Machine-learning estimates for known or invented materials.

We ran ML-DFT-r2SCAN on Zr2Ni deposited on diamond (001) and found that its interfacial energy γ is 2.74 J/m^2.
When iodine on the selenium site (I_Se) in AgScP2Se6 [P-31c] is calculated with ML-DFT-HSE06 (remark: further charges may be stable), the transition level ε(+1/0) measured from the VBM is 1.15 eV.
We ran ML-r2SCAN+rVV10 on SrH4V2O8 [P-3m1] and found that its formation enthalpy is -2.11 eV per atom.
When Lu3LaO6 [Ibca] is calculated with ML-DFT-HSE06, the formation enthalpy is -3.64 eV per atom.
We ran ML-r2SCAN+rVV10 on C16H30Si2 [P-1] and found that its formation enthalpy is -0.11 eV per atom.
We ran ML-r2SCAN+rVV10 on the (01-15) surface of Ge4SiSb3 [R3m] and found that its surface energy γ is 0.68 J/m^2.
We ran ML-DFT-r2SCAN on DyH2 [Fm-3m] and found that its bulk resistivity at room temperature is 15.8 μΩ·cm.
When Bi3SbSe6 [Pnnm] is calculated with ML-DFT-r2SCAN, the clamped-ion dielectric permittivity ε(∞) is 14.5.
We ran ML-HSE06 with spin–orbit coupling on the junction between Al0.25Ga0.75As and AlAs0.375P0.625 (substrate: Ge(110)) (remark: this method failed a lab check) and found that its valence band offset (first layer relative to the second layer) is 0.65 eV.
We ran ML-r2SCAN+rVV10 with HSE06 band edges on the NaBr (110) (Fm-3m)/AlSb (110) (F-43m) heterojunction and found that its valence band offset (film relative to the substrate) is -3.69 eV.
When Sr2Ge3O8 [Fdd2] is calculated with ML-DFT-HSE06, the clamped-ion dielectric permittivity ε(∞) is 2.84.
We ran ML-DFT-r2SCAN on Hf6GaAs2 [P3m1] and found that its formation enthalpy is -0.73 eV per atom.